A fitted model's guesses for possibly hypothetical materials:

When the In0.4375Al0.375Ga0.1875As–Al0.1875Ga0.8125As0.5625Sb0.4375 heterointerface, strained to AlAs (001) is calculated with ML-HSE06 + SOC (remark: this method failed a lab check), the ΔEc (Al0.1875Ga0.8125As0.5625Sb0.4375 relative to In0.4375Al0.375Ga0.1875As) is 0.30 eV.

When the In0.3125Al0.6875As0.375Sb0.625–AlSb0.5As0.5 heterointerface, strained to InP (001) is calculated with ML-HSE06 + SOC (remark: this method failed a lab check), the ΔEc (AlAs0.5Sb0.5 relative to In0.3125Al0.6875As0.375Sb0.625) is -0.11 eV.

We ran ML-HSE06 + SOC on the Ga0.375Al0.625As–Ga0.375In0.625As heterointerface, strained to Ge (110) (remark: this method failed a lab check) and found that its ΔEc (In0.625Ga0.375As relative to Al0.625Ga0.375As) is -0.71 eV.

We ran ML-HSE06 + SOC on In0.125Ga0.875As/Ge on Si0.375Ge0.625(001) (remark: this method failed a lab check) and found that its ΔEc (Ge relative to In0.125Ga0.875As) is 0.18 eV.